# ML estimates for possibly hypothetical materials (not first-principles results)

ML-r2SCAN run on Na4Ba3Ge2N6 (C2/m) finished: electronic permittivity = 5.28
ML-r²SCAN+U+rVV10 run on orthorhombic K₅TiCl₈ (Cmmm, #65) finished: mean electron mass = 18.2 m_e
ML-r²SCAN+rVV10 with HSE06 band edges run on RuAl (110)–single-layer PtTe₂ interface (remark: this method failed a lab check) finished: electron barrier = 0.96 eV
ML-r2SCAN run on rhombohedral Al₃Ir₂(Ir₂)₃ (022̄1) (R3̄m, #166) finished: surface energy = 2.35 J/m2